# Approximate values from a learned model for real and hypothetical materials (not calculations)

| Compound | Space group | Case | Functional | Remark | Result |
|---|---|---|---|---|---|
| AgInSeS | Cc, #9 | Mn substituting for In | ML-HSE06 | further charges may be stable | (0/-) defect level above the top of the valence band 0.2 eV |
| Li2Pd3B | P4332, #212 | (110) slab | ML-RPBE | - | H adsorption energy (RPBE) -0.4 eV |
| P12H19SO6 | P21 | - | ML-r2SCAN+rVV10 | - | effective mass (holes) 7 m_e |
| BaMgSc16C8 | P2/m, #10 | - | ML-r2SCAN | - | formation energy from the elements -0.5 eV per atom |